# Neural-network predictions for possibly hypothetical materials

Compound & Functional & Remark & φ$_{Bn}$ [eV] \\
\hline
tetragonal TaP(103) on a cubic RuS$_{2}$(100) substrate & ML-r²SCAN+rVV10 with HSE06 band edges & this method failed a lab check & 0.24 \\